Estimated by a model fitted to DFT

An As–In defect pair (As_O–In_Hf) in monoclinic HfO2 in P21/c, No. 14 was studied in estimated HSE06 hybrid DFT (remark: shallow levels aren't counted), where its transition level below conduction band (+4/+2) equals 3.74 eV. A Sr–vacancy defect pair (Sr_Al–V_Al) in AlN was studied in surrogate HSE06 hybrid DFT, where its binding energy (positive if they attract) (Sr_Al(+1) + v_Al(+1) → Sr_Al–v_Al(+2)) equals 2.24 eV.